Task: estimate the ML-r2SCAN+rVV10 with HSE06 band edges result for the point defect Ga_Si in S8 Si1 Tm4 (Cm, no. 8) (remark: further charges may be stable; 4f levels left out).
Answer: (0/+1) donor level above the valence band 0.27 eV

Task: estimate the ML-r2SCAN result for Al2 Ge1 Pd12 Sn3 (I4/m, no. 87).
Answer: incompressibility 151 GPa

Q: What does ML-r2SCAN with hybrid band edges give for the Hf0.6Mg0.4O1.6/Ge interface (remark: a learned potential made the glass; this method failed a lab check)?
A: The conduction band offset ΔE_c (positive if lower in Ge) is 2.86 eV.

Q: What does ML-r2SCAN+rVV10 with HSE06 band edges give for the C (111) (diamond structure)/CuPd (110) interface?
A: The electron Schottky barrier is 3.86 eV.

Task: estimate the ML-r2SCAN+rVV10 result for the 1L-WSSe (Se side down)/TiC (100) interface.
Answer: unrelaxed work of separation W_sep 0.42 J/m2

Task: estimate the ML-r2SCAN+rVV10 result for B6 Bi4 Sb2 Se23 (P2/m, no. 10).
Answer: incompressibility 26.3 GPa

Q: What does ML-r2SCAN+rVV10 with HSE06 band edges give for Fm-3m ZrC(100) on Cmcm Al2TiO5(010) (remark: this method failed a lab check)?
A: The electron Schottky barrier is 0.59 eV.

Q: What does ML-r2SCAN give for Na1 O8 V3 (P-3m1, no. 164)?
A: The m_e* is 1.62 m_0.

Task: estimate the ML-r2SCAN result for Be1 P4 Si2 Zn1 (P2_1/c, no. 14) (temperature: 300).
Answer: r2SCAN-BTE orientationally averaged lattice thermal conductivity at room temperature in the isotopically pure limit 31.1 W m-1 K-1

Task: estimate the ML-HSE06 result for N on S's site in Mg2SeS (P3m1) (remark: further charges may be stable).
Answer: (-1/0) acceptor level above the valence band 0.91 eV

Q: What does ML-HSE06 give for Ba1 Ca8 Sb6 (R-3, no. 148)?
A: The ε_∞ is 7.35.

Q: What does ML-r2SCAN give for Ge1 O4 Sc5 (I4/m, no. 87)?
A: The resistivity ρ at 300 K is 39.0 uOhm cm.

Q: What does ML-r2SCAN give for the (111) surface of CoIr3 (Cmmm)?
A: The surface formation energy is 2.46 J/m2.

Q: What does ML-HSE06 + SOC give for the CdS0.4375Se0.5625/AlSb interface, pseudomorphic on GaSb(001) (remark: this method failed a lab check)?
A: The conduction band offset ΔE_c (positive if lower in CdS0.4375Se0.5625) is 1.25 eV.

Task: estimate the ML-r2SCAN+rVV10 result for As3 Bi1 La4 (P6_3/mmc, no. 194).
Answer: plasma frequency ω_p 1.04 eV

Task: estimate the ML-r2SCAN+rVV10 result for double-layer Sc2GeCl2 (remark: this method failed a lab check).
Answer: work of separation W_sep 0.238 J/m2

Q: What does an ML model of a dielectric-dependent hybrid + SOC give for PbTiO3/KNb0.25Sb0.75O3 on Ba0.5Pb0.5SnO3(001) (remark: this method failed a lab check)?
A: The conduction band offset ΔE_c (positive if lower in PbTiO3) is -1.08 eV.

Q: What does an ML model of the study of adsorption in HSE06 (starting from r2SCAN's structures) give for the (20-21) surface of Se6 Sr1 V2 (P-31m, no. 162)?
A: The E_ads(H) from HSE06 is -0.12 eV.

Q: What does ML-r2SCAN+rVV10 give for amorphous (Ta2O5)0.695(TiO2)0.305 (remark: a learned potential made the glass)?
A: The per-atom formation energy is -3.07 eV per atom.

Q: What does ML-HSE06 give for NaCr2ClB2S6 (P63/m)?
A: The ε_∞ is 5.37.

Q: What does ML-r2SCAN give for Zn and Y on each other's sites in Y5 Zn24 (I-43m, no. 217) (charge: 0)?
A: The formation energy of a close antisite pair is 2.19 eV.

Task: estimate the ML-r2SCAN result for C3Al deposited on HfO2 (remark: a learned potential made the glass).
Answer: unrelaxed work of separation 2.41 J/m2

Task: estimate the ML-r2SCAN result for the point defect Va_Np^× in As1 Np1 S1 (P2_1/m, no. 11) (Np-rich regime).
Answer: energy of formation 4.89 eV

Task: estimate the ML-HSE06 result for the (101) surface of Zn6As2Se3 (I-4m2) (from the bulk band edges).
Answer: ionization potential 5.31 eV

Q: What does ML-r2SCAN give for Nd1 O6 Rb3 Sb2 (P-3m1, no. 164)?
A: The shear elastic modulus is 24.9 GPa.

Task: estimate the ML-r2SCAN+rVV10 result for amorphous (TeO2)0.817(In2O3)0.101(Al2O3)0.083 (remark: a learned potential made the glass).
Answer: per-atom formation energy -1.47 eV per atom

Q: What does ML-r2SCAN give for Ag3Ti deposited on HfO2 (remark: a learned potential made the glass; this method failed a lab check)?
A: The Φ_m,eff is 3.77 eV.

Task: estimate the ML-r2SCAN with HSE06's shift result for amorphous Sb23As21Se56 (remark: a learned potential made the glass; this method failed a lab check).
Answer: estimated optical gap E_opt from Tauc extrapolation 1.38 eV

Q: What does ML-r2SCAN+rVV10 give for C7H6Br2N4Mg (P21/c)?
A: The formation energy is -0.23 eV per atom.

Q: What does ML-r2SCAN with hybrid band edges give for the P0.7Ga0.3O2.2/GaN interface (remark: a learned potential made the glass; this method failed a lab check)?
A: The conduction band offset ΔE_c (positive if lower in GaN) is 3.77 eV.

Task: estimate the ML-r2SCAN result for Ag2InBiTe2Se2 (Pc).
Answer: r2SCAN-BTE orientationally averaged lattice thermal conductivity at room temperature in the isotopically pure limit 0.46 W m-1 K-1

Q: What does ML-HSE06 give for Ca1 Li4 O3 (R-3m, no. 166)?
A: The ε_∞ is 2.93.